Approximate values from a learned model for real and hypothetical materials (not calculations)

When the Mo<sub>5</sub>Si<sub>2</sub> (010) surface (space group P-1, #2) is calculated with ML-r2SCAN, the surface energy is 2.6 J m⁻².
When nickel monoaluminide (111) [Pm-3m]/molybdenum diselenide (0001) [P6<sub>3</sub>/mmc] is calculated with ML-r2SCAN+rVV10 with HSE06 band edges (remark: this method failed a lab check), the E<sub>c</sub> − E<sub>F</sub> at the interface is 0.5 eV.
We ran an ML model of a dielectric-dependent hybrid + SOC on the interface of β-Al<sub>1.5</sub>In<sub>0.5</sub>O<sub>3</sub> with β-Al<sub>0.5</sub>Ga<sub>1.5</sub>O<sub>3</sub>, strained to β-Al<sub>1.25</sub>In<sub>0.5</sub>Ga<sub>0.25</sub>O<sub>3</sub> (010) (remark: this method failed a lab check) and found that its conduction band offset (β-Al<sub>0.5</sub>Ga<sub>1.5</sub>O<sub>3</sub> relative to β-Al<sub>1.5</sub>In<sub>0.5</sub>O<sub>3</sub>) is -0.3 eV.
We ran ML-r2SCAN on the RhCo<sub>2</sub>Mg<sub>3</sub> (10-10) surface (space group P-3m1, #164) and found that its WF is 3.5 eV.